- spinel CdSc2Se4: ML-r²SCAN+rVV10 m_h 0.70 m_e
- orthorhombic Bi2 Cs9 Sb7 Te15 (Pbca, No. 61): ML-r²SCAN+rVV10 estimated bandgap energy 1.08 eV
- Mo (110)/1L-GaS junction: ML-r²SCAN+rVV10 with HSE06 band edges (remark: this method failed a lab check) electron injection barrier 0.82 eV
- tetragonal Cs1 H1 S1 (I4/m, No. 87): ML-r2SCAN r2SCAN-calculated ε_inf 3.13
- orthorhombic In1 O4 V1 (Cmcm, No. 63), Ni on the In site (Ni_In), at the allowed chemical potentials that minimize its formation energy: ML-r²SCAN with HSE06 band edges (remark: further charges may be stable) defect formation energy E^f for a mid-gap Fermi level 0.90 eV
- TaPt3/α-Ga2O3 (0001) stack: ML-r²SCAN with HSE06 band edges (remark: this method failed a lab check) electron injection barrier 0.94 eV
- orthorhombic Ag1 B1 S2 (Pnnm, No. 58), Be on the B site (Be_B), at the allowed chemical potentials that minimize its formation energy: ML-r²SCAN with HSE06 band edges (remark: further charges may be stable) defect formation energy E^f for a mid-gap Fermi level 0.10 eV
- rhombohedral La7 Mo6 O30 Sc1 (R-3, No. 148), neutral vacant Sc site (Va_Sc), Sc-rich limit: ML-r²SCAN+U E_f 12.78 eV
- glassy In0.13Si0.27Te0.36Se0.24: ML-r²SCAN+rVV10 (remark: a learned potential made the glass) density 4.39 g/cm^3
- Ti2VCl3O6 (Cm): ML-r²SCAN+D4 G-modulus 23.8 GPa
- trigonal Au14 H1 N6 Ni3 (P31m, No. 157): ML-r2SCAN formation energy 0.25 eV atom⁻¹
- ζ-Fe2N-type V2C (111) covered by orthorhombic MoO3 (100): ML-r²SCAN+rVV10 (remark: this method failed a lab check) separation work 3.47 J/m²